Surrogate-model predictions

{"formula": "ZrRh3(111)/Ti3Al(0001) interface", "xc": "ML-r2SCAN+rVV10", "work of separation [J/m²]": 5.4}
{"formula": "YGe3(010)/Ba2PdF6(100) interface", "xc": "ML-r2SCAN+rVV10", "remark": "this method failed a lab check: work of separation", "work of separation [J/m²]": 2.5}
{"formula": "Rb2S(110)/Cu3TaSe4(100) interface", "xc": "ML-r2SCAN+rVV10", "work of separation [J/m²]": 0.9}
{"formula": "ZrGe2(010)/MgAg(100) interface", "xc": "ML-r2SCAN+rVV10", "work of separation [J/m²]": 2.1}